Estimated by a model fitted to DFT

| Crystal | Theory | Remark | Separation work [J m-2] |
|---|---|---|---|
| I41/amd Mo2N(001) on P42/mmc PtS(101) | ML-r²SCAN+rVV10 | this method failed a lab check: work of separation | 2.6 |
| trigonal PdTe2(0001) on a monoclinic Y2Si2O7(110) substrate | ML-r²SCAN+rVV10 | this method failed a lab check: work of separation | 0.4 |
| Cmcm HfGe2(001) on I-42m Zr3GeO8(101) | ML-r²SCAN+rVV10 | this method failed a lab check: work of separation | 1.5 |
| cubic Al(100) on a cubic LaMg(111) substrate | ML-r²SCAN+rVV10 | - | 2 |